Surrogate-model predictions for materials that may not exist

Q: What does ML-DFT-r2SCAN give for orthorhombic AlNbO4 (aluminum orthoniobate) (space group Pnc2, orthorhombic)?
A: The ionic permittivity is 17.9.

Task: estimate the ML-DFT-r2SCAN result for orthorhombic Y8Al4Si7Ge (space group Pmm2, orthorhombic).
Answer: interband ε2 (2 eV) 20.4

Q: What does ML-DFT-r2SCAN give for orthorhombic BaMg7Ga4Si4 (space group Amm2, orthorhombic)?
A: The reflectance (550 nm) is 55.1 %.

Task: estimate the ML-DFT-HSE06 result for orthorhombic Cs8PRu3O3F25 (space group Pnma, orthorhombic).
Answer: estimated least direct gap 2.53 eV